I2SbP (R3m), P_I, at the defect's most favorable μ limit by ML-r²SCAN with HSE06 band edges (remark: further charges may be stable) -> formation energy with the Fermi level at midgap 1.23 eV
C15H13F (Cc), Y_F by ML-r²SCAN+rVV10 with HSE06 band edges (remark: further charges may be stable) -> (+/0) level relative to the valence band maximum 1.61 eV
Pd5TlP (P4/mmm) by ML-r2SCAN meta-GGA -> resistivity ρ at 300 K 13.4 uOhm cm
melt-quenched amorphous ZrSiB (atomic ratio Zr:Si:B = 56:11:33) by ML-r2SCAN meta-GGA (remark: a learned potential made the glass) -> mass per unit volume 5.84 g/cm^3